Learned estimates of DFT results for known or invented materials

We ran ML-r2SCAN+rVV10 on amorphous B77Hf23 oxide (remark: a learned potential made the glass) and found that its Young modulus is 56 GPa.

We ran ML-r2SCAN on NiGa2TiSiO8 (space group P-1) and found that its modulus of elasticity in shear is 82 GPa.

When the (0001) surface of RbCsSn2O3 (space group R-3m) is calculated with ML-r2SCAN, the ionisation energy is 2.63 eV.

When O1 Si10 Sr10 (space group Immm) is calculated with ML-r2SCAN+U, the E_form is -0.78 eV/atom.

When Li3 Pb1 (space group Fm-3m) is calculated with ML-r2SCAN, the plasma energy ħω_p is 6.14 eV.

When an isolated Pd solute atom in Zr (space group P63/mmc) is calculated with ML-r2SCAN, the impurity solution energy relative to its pure element is -0.47 eV.

When the (01-1) surface of C26H16N6 (space group P-1) (from the bulk band edges) is calculated with ML-HSE06, the ionisation energy is 5.81 eV.

We ran ML-r2SCAN with HSE06's shift on amorphous La77Si23 oxynitride with 46% N (remark: a learned potential made the glass; this method failed a lab check) and found that its predicted band gap energy by the Tauc method is 3.13 eV.

We ran ML-r2SCAN+rVV10 on a bilayer of MnCoTe4 (remark: this method failed a lab check) and found that its separation work is 0.512 J m-2.

We ran ML-r2SCAN+rVV10 with HSE06 band edges on Pnma CoB(001) on Cmc21 Bi2SiO5(100) (remark: this method failed a lab check) and found that its ΦBn is 1.24 eV.

When V_As migration in As5 Sb4 Te6 Zr6 (space group P-6m2) (path: the easiest) is calculated with ML-r2SCAN on a learned potential's paths, the migration energy barrier is 1.66 eV.

When Cu3NbTe3S (space group Aea2) is calculated with ML-r2SCAN and r2SCAN+rVV10, the ε(0) is 9.1.

When the (001) surface of C3 Lu1 Nb2 (space group Immm) is calculated with ML-r2SCAN, the E_vac − EF is 3.53 eV.

We ran ML-r2SCAN+rVV10 on Ag1 Mg23 Mo8 Te32 (space group P-42m) and found that its predicted bandgap is 0.00 eV.

When V_Tl migration in Au1 S1 Tl1 (space group Pnma) (ion charge: 1, path: the easiest) is calculated with ML-HSE06 on a learned potential's paths, the migration energy barrier is 0.49 eV.

We ran ML-r2SCAN+rVV10 on C6H4BrNO3 (space group C2/c) and found that its hole eff. mass is 5.3 m_0.

When Ce1 Ir1 Li3 (space group I4mm) is calculated with ML-r2SCAN, the modulus of elasticity in shear is 17.2 GPa.

We ran ML-r2SCAN on the (111) surface of C1 Ga2 Ni1 Ti3 (space group Fd-3m) and found that its DFT-r2SCAN adsorption energy of atomic hydrogen is -1.33 eV.

When Zr5Ge3 on AlGaAs2(001) is calculated with ML-r2SCAN, the interface energy is 0.23 J m-2.

We ran ML-r2SCAN on VSi on a HfO2 substrate, with 4.5 interfacial O atoms per nm² (remark: a learned potential made the glass) and found that its unrelaxed work of separation is 2.87 J m-2.

We ran ML-r2SCAN on the (11-20) surface of PdCu2Rh3 (space group P-3m1) and found that its specific surface energy is 1.97 J m-2.

We ran ML-HSE06+SOC on In0.1875Ga0.8125As/In0.0625Al0.375Ga0.5625As0.125P0.875 on GaAs(001) (remark: this method failed a lab check) and found that its band offset CBM(second layer) − CBM(first layer) is 0.24 eV.

When Hg4 Mg6 S25 Sr6 Zn9 (space group C2/m) (carriers: both) is calculated with ML-HSE06 with spin-orbit coupling where it matters, over all directions, the electron effective mass is 0.35 m_0.

When a cubic RbF(100)/orthorhombic YCuS2(100) stack, coincidence cell 2 is calculated with ML-r2SCAN+rVV10 (remark: this method failed a lab check), the interface separation energy is 0.46 J m-2.

When the (010) surface of Ag2 Cs1 Se4 V1 (space group Ama2) is calculated with ML-r2SCAN+rVV10, the specific surface energy is 0.23 J m-2.

When Ag1 Bi2 La1 S5 Te3 (space group P-421m) is calculated with ML-r2SCAN and r2SCAN+rVV10, the ε(0) is 47.8.

When VPt on a Si(100) substrate is calculated with ML-r2SCAN with HSE06 band edges (remark: this method failed a lab check), the ΦBn is 0.62 eV.

When the (101) surface of Ni3 Ru7 (space group P2/m) is calculated with ML-r2SCAN, the E_vac − EF is 4.77 eV.

We ran ML-r2SCANh on Ac6 Ce2 H4 S9 Se1 (space group Cc) and found that its ε(0) is 16.8.

When amorphous Al65Mg28Ti7 oxide is calculated with ML-r2SCAN (remark: a learned potential made the glass), the predicted electronic band gap taking tail states into account is 3.38 eV.

We ran an ML model of the study of adsorption in HSE06 (starting from r2SCAN's structures) on the (001) surface of Ca5 Sn1 Te5 (space group C2/m) and found that its OH adsorption energy (HSE06) is -0.39 eV.

We ran ML-r2SCAN+rVV10 with HSE06 band edges on P4/mmm NbIr(100) on Pnma GdScO3(001), fit 2 (remark: this method failed a lab check; 4f levels left out) and found that its ΦBn is 2.49 eV.